Formula & Space group & Method & Result \\
\hline
ordered Na₁.₅Rb₁.₅AlF₆ & Ia-3d & ML-DFT (r2SCAN) & effective mass (holes) 24.8 m_e \\
BiCr(BO₃)₂ & I4/mmm & ML-r²SCAN+U & effective mass (holes) 2.45 m_e \\
lithium mercury gallium fluoride (LiHgGaF₆) & P-31c & ML-DFT (r2SCAN) & effective mass (holes) 2.26 m_e \\
AgHg₂AsO₄ & Pbam & ML-DFT (r2SCAN) & effective mass (holes) 0.82 m_e \\
LiCd₃Ge₃Cl₁₃ & P1 & ML-r²SCAN+U & effective mass (holes) 3.4 m_e \\
rubidium lithium cadmium selenide (RbLiCdSe₂) & I-4m2 & ML-HSE06 with spin-orbit coupling where it matters, averaged at 300 K, over all directions & HSE06 mean hole effective mass mh* 0.94 m_e \\
strontium aluminum carbide (SrAl₂C₂) & Amm2 & ML-DFT (r2SCAN) & effective mass (holes) 0.68 m_e \\
thallium tin calcium bromide (TlSnCaBr₆) & P312 & ML-r²SCAN+U+rVV10 & effective mass (holes) 2.82 m_e \\
Li3BiNi2O6 & Fddd & ML-r²SCAN+U & effective mass (holes) 3.9 m_e \\
Ba3Sb4Se9 & P21/c & ML-r²SCAN+rVV10 & effective mass (holes) 1.46 m_e \\
cesium fluoride (CsF₅) & P1 & ML-DFT (r2SCAN) & effective mass (holes) 12.0 m_e \\
VS₂Cl₂ & P-1 & ML-r²SCAN+rVV10 & effective mass (holes) 6.0 m_e \\
titanium platinum lead oxide (TiPtPb₂O₈) & Pc & ML-r²SCAN+rVV10 & effective mass (holes) 2.74 m_e \\
magnesium hafnium molybdenum nitride (Mg₃Hf₃MoN₈) & R-3m & ML-DFT (r2SCAN) & effective mass (holes) 0.68 m_e \\
strontium copper tantalum sulfide (SrCuTaS₄) & P2₁/m & ML-r²SCAN+rVV10 & effective mass (holes) 1.67 m_e \\
C₁₀H₆N₂O₄S & P-1 & ML-r²SCAN+rVV10 & effective mass (holes) 6.2 m_e \\
La₂PoS₂ & Immm & ML-r²SCAN+rVV10 & effective mass (holes) 0.78 m_e \\
Rb₂IrI₄F₂ & I4/mmm & ML-r²SCAN+rVV10 & effective mass (holes) 1.21 m_e \\
C₂₄H₂₂Pb₃N₂₈ & C2 & ML-r²SCAN+rVV10 & effective mass (holes) 8.7 m_e \\
tin arsenide (Sn₃As₄) & P31c & ML-DFT (r2SCAN) & effective mass (holes) 0.47 m_e \\
PbCr₂TeO₈ & R3m & ML-r²SCAN+U & effective mass (holes) 5.5 m_e \\
rubidium thallium lithium chloride (RbTlLi₂Cl₆) & R3 & ML-r²SCAN+rVV10 & effective mass (holes) 7.2 m_e \\
Sr₃(SeO₃)₂I₂ & C2 & ML-DFT (r2SCAN) & effective mass (holes) 2.75 m_e \\
C₂₁H₂₈N₂S₆ & P1 & ML-r²SCAN+rVV10 & effective mass (holes) 10.0 m_e \\
MgB₃N₃Se & P-3 & ML-DFT (r2SCAN) & effective mass (holes) 1.07 m_e \\
sodium uranium rhenium oxide (Na₂UReO₆) & P2₁/c & ML-r²SCAN+U & effective mass (holes) 2.10 m_e \\
K5Pt2H2S4O12Cl4F & Cm & ML-DFT (r2SCAN) & effective mass (holes) 10.1 m_e \\
nickel oxide (Ni₁₅O₂₈) & P-1 & ML-r²SCAN+U & effective mass (holes) 7.6 m_e \\
Mg31TiO32 & Pm-3m & ML-DFT (r2SCAN) & effective mass (holes) 33 m_e \\
Ag₆Br₅I & P3m1 & ML-r²SCAN+rVV10 & effective mass (holes) 1.30 m_e \\
SrCdSbF & P4/nmm & ML-DFT (r2SCAN) & effective mass (holes) 0.41 m_e \\
InHfO₃F & C2/m & ML-DFT (r2SCAN) & effective mass (holes) 4.7 m_e \\